About these data: all values are estimated by a machine-learned model of the named method and are neither calculated nor measured. Some random noise has been added.

When TiN(001) on Al-ended V2AlC(0001) (211 MAX structure) with 0.40 ML of S between them (remark: this method has passed no lab check, and failed one on pairs that react) is treated with surrogate r2SCAN+rVV10, the interfacial work of separation is 1.5 J/m².
Using surrogate r2SCAN+rVV10, we find that the relaxed film-substrate work of separation for the Bi(0001)/MnP-type NiSi(011) stack with C at 1.71 monolayer coverage between the layers (remark: this method has passed no lab check, and failed one on pairs that react) is about 0.4 J/m².
Here the interfacial work of separation for Ir(001) on B-type pentoxide-type Ta2O5(110) with 1.1e15 H atoms per square centimetre where the two meet (remark: not checked against measurements) is given by surrogate r2SCAN as 0.49 J/m².
For Al3Sc(111) deposited over 4.9 F atoms per square nanometre on WSi2(001) (molybdenum disilicide structure) (remark: this method has passed no lab check, and failed one on pairs that react), the surrogate r2SCAN+rVV10 relaxed interfacial work of separation is 1.17 J/m².
The value we adopt for the surrogate r2SCAN work of separation (relaxed separated slabs minus the joined interface, per unit area, with the impurity on its preferred side) of an interface holding 4.1 atoms of B per square nanometre between NiAl(110) and Mo2C(111) (ζ-Fe2N structure) (remark: not checked against measurements) is about 3.0 J/m2.
In surrogate r2SCAN+rVV10, the relaxed film-substrate work of separation associated with an overlayer of Au(111) on Co-ended CoSi(111) (FeSi structure) with 10.1 atoms of Mn per square nanometre at the buried interface (remark: this method has passed no lab check, and failed one on pairs that react) is 3.2 J/m2.
